Machine-learning estimates for possibly hypothetical materials.

At the ML-r2SCAN+rVV10 level, the NiAl(110)–Nb2O5(111) interface (remark: this method failed a lab check) shows an interfacial work of separation of 0.98 J m-2.